ordered Ga₀.₅Al₁.₅Te₃ in P1̄, No. 2, Ga antisite on the Te site (GaTe) by ML-HSE06 (remark: further charges may be stable) -> (+/0) thermodynamic transition level above the valence band edge 0.90 eV
Sc2CuAu2 in P4/mbm by ML-r2SCAN -> modulus of elasticity in shear 28.4 GPa
amorphous Te-Sr (21 at.% Sr, balance Te) by ML-r2SCAN (remark: a learned potential made the glass) -> static k value 29.0
Zr₂Ni₂Sn in P4₂/mnm, No. 136 by ML-r2SCAN -> unscreened plasma frequency 2.53 eV
Sc₁₂Sn₁₃(213̄1) surface in R3̄, No. 148 by ML-r2SCAN -> surface energy per unit area 0.97 J m⁻²
Rb₂Ac₂PHBr₁₂ in Cm, No. 8 by ML-r²SCAN+rVV10 -> average electron effective mass 2.18 mₑ
ZnO(0001̄) with a NbNi₃ overlayer by ML-r²SCAN with HSE06 band edges (remark: this method failed a lab check) -> electron barrier height 0.23 eV
Al alloyed with Be (T = 750 K) by ML-r2SCAN -> ΔG_seg (bulk → GB) -0.37 eV
La₂PdPt(212) surface in P4/mmm, No. 123 by ML-r2SCAN -> work function 2.72 eV
LaNS(102) surface in Pnma, No. 62, from the bulk band edges by ML-r2SCAN -> VBM depth below vacuum 3.94 eV
cubic Au(111) grown on orthorhombic Ca₂Ga₂O₅(010) by ML-r²SCAN+rVV10 (remark: this method failed a lab check) -> work of separation W_sep 0.96 J m⁻²
LiLa18TiSN16 in P2/m by ML-r²SCAN+rVV10 -> E_form -1.58 eV per atom
SrYSc₄Ga₂Ge₂Te₂ in Cmcm, No. 63 by ML-r2SCAN -> E_form -1.09 eV per atom
Rb₃Zn₇ in Cmmm, No. 65 by ML-r2SCAN -> bulk modulus B_0 21.2 GPa
Nd2GeO5 in C2/c, (20-1) surface by ML-r2SCAN -> surface energy per unit area 0.95 J m⁻²
SrSc2O2 in C2/m by ML-HSE06 -> predicted band gap 0.00 eV
Li5AlO4 in Pbca by ML-r²SCAN0 -> electronic part of the relative permittivity (ε_el) 2.49
amorphous Sm0.8Zr0.2O1.37N0.15 on 4H-SiC by ML-r²SCAN with hybrid band edges (remark: a learned potential made the glass; this method failed a lab check; 4f levels left out) -> conduction band offset (Sm₀.₈Zr₀.₂O₁.₃₇N₀.₁₅ relative to 4H-SiC) -0.03 eV
Ba₉P₂As₈ in Cm, No. 8 by ML-r2SCAN -> average electron effective mass 0.89 mₑ
zircon-structured ZrSiO₄(101) covered by K(110) by ML-r²SCAN+rVV10 (remark: this method failed a lab check) -> work of separation W_sep 0.86 J m⁻²
CaTb₂S₄ in Pnma, No. 62 by ML-r2SCAN -> static k value 16.4
KBa₃Hf₂Nb₂O₁₂ in P4̄m2, No. 115 by ML-r²SCAN+rVV10 -> predicted band gap 0.00 eV
face-centered tetragonal In, Hf as a dilute alloying solute by ML-r2SCAN -> solution energy E_sol (elemental solute reference) 0.12 eV
Al₀.₃₁₂₅Ga₀.₆₈₇₅As₀.₈₇₅Sb₀.₁₂₅–GaAs heterointerface grown on InP(001) by ML-HSE06 + SOC (remark: this method failed a lab check) -> valence band step from GaAs to Al₀.₃₁₂₅Ga₀.₆₈₇₅As₀.₈₇₅Sb₀.₁₂₅ -0.08 eV